Surrogate-model predictions

Within ML-r²SCAN, a crystalline Ti₃YN₄ gate on a-SiO₂ (remark: a learned potential made the glass) is found to have a unrelaxed work of separation of 1.17 J/m².
Within ML-r²SCAN+U, ScMnFe7P11O41 in Cmm2 is found to have an estimated band gap of 1.68 eV.